Estimated by a model fitted to DFT

cubic CuCl(100) with a tetragonal BaNb<sub>7</sub>O<sub>9</sub>(001) overlayer was studied in ML-estimated r2SCAN+rVV10 (remark: this method failed a lab check: work of separation), where its work of separation equals 0.97 J/m².
Within ML-estimated r2SCAN+rVV10, rhombohedral KErTe<sub>2</sub>(10-14) with a half-Heusler NdPdBi(110) overlayer is found to have a work of separation of 0.83 J/m².